a Td-MoTe2 contact to monolayer phosphorene was studied in ML-r2SCAN+rVV10, where its work per unit area to rigidly separate the interface equals 0.3 J m⁻².
Within ML-r2SCAN+rVV10, monolayer HfS2 on VN(100) is found to have a work per unit area to rigidly separate the interface of 0.8 J m⁻².
monolayer Bi2Te3 on RuO2(110) was studied in ML-r2SCAN+rVV10, where its work per unit area to rigidly separate the interface equals 0.6 J m⁻².
Within ML-r2SCAN+rVV10, a WSi2(110) contact to monolayer α-In2Se3 (octahedral In down) is found to have a work per unit area to rigidly separate the interface of 1.4 J m⁻².
Within ML-r2SCAN+rVV10, a Re(10-10) contact to monolayer Bi2Te3 is found to have a work per unit area to rigidly separate the interface of 3.3 J m⁻².
Within ML-r2SCAN+rVV10, a PdBi2 contact to monolayer BiOCl is found to have a work per unit area to rigidly separate the interface of 0.3 J m⁻².
an In(001) contact to monolayer MoTe2 was studied in ML-r2SCAN+rVV10, where its work per unit area to rigidly separate the interface equals 0.4 J m⁻².
a NiAl(110) contact to monolayer GeS was studied in ML-r2SCAN+rVV10, where its work per unit area to rigidly separate the interface equals 1.3 J m⁻².
Within ML-r2SCAN+rVV10, a NbC(100) contact to monolayer HfSe2 is found to have a work per unit area to rigidly separate the interface of 0.8 J m⁻².
a Ta(100) contact to monolayer PtS2 was studied in ML-r2SCAN+rVV10, where its work per unit area to rigidly separate the interface equals 6.5 J m⁻².
Within ML-r2SCAN+rVV10, a CoSi2(111) contact to monolayer SnO is found to have a work per unit area to rigidly separate the interface of 1.2 J m⁻².
Within ML-r2SCAN+rVV10, a Fe(110) contact to monolayer Bi2Se3 is found to have a work per unit area to rigidly separate the interface of 3.6 J m⁻².
Within ML-r2SCAN+rVV10, an Y(0001) contact to monolayer α-In2Se3 (tetrahedral In down) is found to have a work per unit area to rigidly separate the interface of 5.8 J m⁻².
Within ML-r2SCAN+rVV10, a NiSi2(110) contact to monolayer HfS2 is found to have a work per unit area to rigidly separate the interface of 0.4 J m⁻².
monolayer PtTe2 on Cd(10-10) was studied in ML-r2SCAN+rVV10, where its work per unit area to rigidly separate the interface equals 0.5 J m⁻².
Within ML-r2SCAN+rVV10, monolayer arsenene on Ti(10-11) is found to have a work per unit area to rigidly separate the interface of 5.3 J m⁻².